Machine-learning estimates, not calculations

ML-predicted r²SCAN+rVV10 run on orthorhombic RuB2(110)/cubic BP(110) interface (remark: this method failed a lab check: work of separation) finished: work per unit area to separate the interface into two free surfaces = 2.7 J/m^2
ML-predicted r²SCAN+rVV10 run on bcc Ta(110)/ZrSi2-type HfGe2(021) interface finished: work per unit area to separate the interface into two free surfaces = 3.6 J/m^2
ML-predicted r²SCAN+rVV10 run on loellingite FeAs2(101)/cubic CdS(100) interface finished: work per unit area to separate the interface into two free surfaces = 1.3 J/m^2
ML-predicted r²SCAN+rVV10 run on P63/mmc Ru(10-10) on P42/mnm MgF2(100) (remark: this method failed a lab check: work of separation) finished: work per unit area to separate the interface into two free surfaces = 0.5 J/m^2
ML-predicted r²SCAN+rVV10 run on Cmcm ScGe(001) on P-3m1 ZrSe2(0001) (remark: this method failed a lab check: work of separation) finished: work per unit area to separate the interface into two free surfaces = 0.8 J/m^2
ML-predicted r²SCAN+rVV10 run on monoclinic CoGe(100)/c-BN(100) interface (remark: this method failed a lab check: work of separation) finished: work per unit area to separate the interface into two free surfaces = 2.7 J/m^2
ML-predicted r²SCAN+rVV10 run on fcc Ag(111)/tetragonal TlInTe2(110) interface (remark: this method failed a lab check: work of separation) finished: work per unit area to separate the interface into two free surfaces = 1 J/m^2
ML-predicted r²SCAN+rVV10 run on tetragonal WB(001)/orthorhombic YSi(010) interface finished: work per unit area to separate the interface into two free surfaces = 2.5 J/m^2
ML-predicted r²SCAN+rVV10 run on P63/m Nb3Se4(10-10) on Fm-3m Al(111) finished: work per unit area to separate the interface into two free surfaces = 1.4 J/m^2
ML-predicted r²SCAN+rVV10 run on cubic RhSi(110)/half-Heusler NdPdBi(100) interface (remark: this method failed a lab check: work of separation) finished: work per unit area to separate the interface into two free surfaces = 2 J/m^2
ML-predicted r²SCAN+rVV10 run on I4/mcm CuAl2(101) on P63/mmc NbSe2(0001) finished: work per unit area to separate the interface into two free surfaces = 1.2 J/m^2
ML-predicted r²SCAN+rVV10 run on fluorite-type BaF2(110) covered by Ag(001) (remark: this method failed a lab check: a work of adhesion's change between two substrates) finished: reversible work per unit area to separate the interface into two free surfaces = 0.4 J/m^2
ML-predicted r²SCAN+rVV10 run on Mg-terminated aluminium diboride-type MgB2(0001) covered by Re(0001) (remark: this method has passed no lab check, and failed one on pairs that react) finished: reversible work per unit area to separate the interface into two free surfaces = 3.2 J/m^2
ML-predicted r²SCAN+rVV10 run on I4/mcm Ta2Ni(110) on I4/mmm MoSi2(101) finished: work per unit area to separate the interface into two free surfaces = 5 J/m^2
ML-predicted r²SCAN+rVV10 run on fluorite-type PtIn2(111)/tetragonal Ga2AsP(100) [zincblende (110)] interface (remark: this method failed a lab check: work of separation) finished: work per unit area to separate the interface into two free surfaces = 1 J/m^2
ML-predicted r²SCAN+rVV10 run on sinoite-type Si2N2O(010) covered by Ca(111) (remark: this method failed its lab check) finished: reversible work per unit area to separate the interface into two free surfaces = 2.5 J/m^2
ML-predicted r²SCAN+rVV10 run on cubic Cu3TaS4(110)/tetragonal NiF2(100) interface finished: work per unit area to separate the interface into two free surfaces = 0.6 J/m^2
ML-predicted r²SCAN+rVV10 run on CsCl-type PrHg(100)/cubic CaO(100) interface (remark: this method failed a lab check: work of separation) finished: work per unit area to separate the interface into two free surfaces = 0.9 J/m^2
ML-predicted r²SCAN+rVV10 run on tetragonal CuMnAs(100)/rutile RuO2(110) interface finished: work per unit area to separate the interface into two free surfaces = 2.7 J/m^2
ML-predicted r²SCAN+rVV10 run on fcc Pd(100)/trigonal SrZn2P2(0001) interface (remark: this method failed a lab check: work of separation) finished: work per unit area to separate the interface into two free surfaces = 2.4 J/m^2
ML-predicted r²SCAN+rVV10 run on Nb-terminated aluminium diboride-type NbB2(0001) covered by Sr(001) (remark: this method has passed no lab check, and failed one on pairs that react) finished: reversible work per unit area to separate the interface into two free surfaces = 1.7 J/m^2
ML-predicted r²SCAN+rVV10 run on WC-type MoP(10-10)/tetragonal InGaSb2(001) [zincblende (100)] interface (remark: this method failed a lab check: work of separation) finished: work per unit area to separate the interface into two free surfaces = 1.1 J/m^2
ML-predicted r²SCAN+rVV10 run on bcc Cs(110)/cubic HoTe(100) interface finished: work per unit area to separate the interface into two free surfaces = 0.4 J/m^2
ML-predicted r²SCAN+rVV10 run on tetragonal Li2CN2(101)/cubic InAs(110) interface finished: work per unit area to separate the interface into two free surfaces = 0.4 J/m^2